Output of a DFT surrogate for possibly hypothetical materials.

At the ML model of a dielectric-dependent hybrid+SOC level, the junction between LaSc0.75Al0.25O3 and KTaO3, strained to GdScO3 (001) (remark: this method failed a lab check) shows a conduction band discontinuity ΔE_c (positive if higher in KTaO3) of -2.68 eV.